Machine-learning estimates, not calculations

{"compound": "rock-salt MgO", "system": "vacancy-assisted diffusion of substitutional Mn on Mg sites, singly negative", "method": "surrogate HSE06 hybrid DFT", "migration barrier [eV]": 2.27}
{"compound": "monoclinic Ga2O3", "system": "F–Cr complex (F_{i}–Cr_{i})", "method": "ML-estimated HSE06 hybrid DFT", "binding energy (positive if they attract) (Cr_i(+3) + F_i(0) → Cr_i–F_i(+3)) [eV]": 0.47}
{"compound": "ferroelectric orthorhombic HfO2", "system": "Ti–Sn complex (Ti_{Hf}–Sn_{Hf})", "method": "ML-HSE06 hybrid DFT", "binding energy (positive if they attract) (Sn_Hf(0) + Ti_Hf(+2) → Sn_Hf–Ti_Hf(+2)) [eV]": 0.15}
{"compound": "bulk 2H-MoS2", "system": "diffusion of interstitial Al, triply positive", "method": "ML-estimated HSE06 hybrid DFT", "migration barrier [eV]": 1.26}
{"compound": "La2O3", "space_group": "P-3m1", "system": "Ta migration by the interstitial mechanism, hexagonal, charge +5", "method": "surrogate r2SCAN meta-GGA", "migration barrier [eV]": 1.97}
{"compound": "diamond-cubic C", "system": "diffusion of interstitial Cr, singly positive", "method": "estimated r2SCAN meta-GGA", "migration barrier [eV]": 2.01}
{"compound": "zinc-blende CdTe", "space_group": "F-43m", "system": "vacancy of Cd next to interstitial Co", "method": "ML-HSE06 hybrid DFT", "remark": "shallow levels aren't counted", "transition level above valence band (+2/+1) [eV]": 0.05}
{"compound": "diamond-cubic Si", "system": "diffusion of interstitial B, net charge 0", "method": "estimated r2SCAN meta-GGA", "migration barrier [eV]": 0.73}